Machine-learning estimates, not calculations

According to ML-predicted HSE06, a Ta–Al defect pair (Ta(Ti)–Al(Ti)) in rutile (titania) (remark: shallow levels aren't counted) has a charge-state transition level (+1/0) referenced to the VBM of 0.32 eV. At the ML-predicted HSE06 level, a P–Hf defect pair (P(O)–Hf(Al)) in alpha-aluminium oxide (remark: shallow levels aren't counted) shows a charge-state transition level (+6/+5) referenced to the VBM of 0.33 eV. At the ML-predicted HSE06 level, a Nb–Cl defect pair (Nb(B)–Cl(N)) in c-boron nitride (remark: shallow levels aren't counted) shows a charge-state transition level (+3/+2) referenced to the VBM of 1.92 eV. At the ML-HSE06 level, a W–La defect pair (W(Hf)–La(Hf)) in ferroelectric orthorhombic hafnium dioxide (remark: shallow levels aren't counted) shows a charge-state transition level (0/-1) referenced to the VBM of 3.69 eV. According to ML-estimated HSE06, Ag on Si's site next to Cd on Si's site in β-Si3N4 in P63/m (remark: shallow levels aren't counted) has a charge-state transition level (+1/0) referenced to the VBM of 0.11 eV. According to ML-HSE06, B on Y's site next to Zr on Y's site in cubic Y2O3 in Ia-3 (remark: shallow levels aren't counted) has a charge-state transition level (+1/-1) referenced to the VBM of 4.88 eV. At the ML-HSE06 level, a Fe–B defect pair (Fe(i)–B(Al)) in aluminium nitride (remark: shallow levels aren't counted) shows a charge-state transition level (+1/0) referenced to the VBM of 3.48 eV. According to ML-predicted HSE06, a H–Nb defect pair (H(i)–Nb(Zn)) in zinc(II) oxide (remark: shallow levels aren't counted) has a charge-state transition level (+4/+3) referenced to the VBM of 1.22 eV. According to surrogate HSE06, a F–Ta defect pair (F(i)–Ta(W)) in 2H-tungsten(IV) selenide (remark: shallow levels aren't counted) has a charge-state transition level (-1/-2) referenced to the VBM of 0.37 eV. At the estimated HSE06 level, Ba on Si's site next to interstitial H in 3C-SiC in F-43m (remark: shallow levels aren't counted) shows a charge-state transition level (+1/0) referenced to the VBM of 0.74 eV. According to ML-HSE06, Al on C's site next to interstitial Ni in C in Fd-3m (remark: shallow levels aren't counted) has a charge-state transition level (0/-1) referenced to the VBM of 3.54 eV. According to ML-predicted HSE06, a Lu–Ga defect pair (Lu(Ga)–Ga(O)) in β-gallia (remark: shallow levels aren't counted) has a charge-state transition level (+1/0) referenced to the VBM of 3.13 eV.